Machine-learning estimates, not calculations

| formula | method | remark | interfacial work of separation [J m⁻²] |
|---|---|---|---|
| interface between Ag (001) and InTaO4 (−111) (wolframite structure) | surrogate r²SCAN+rVV10 | this method failed a lab check: a work of adhesion's change between two substrates | 0.82 |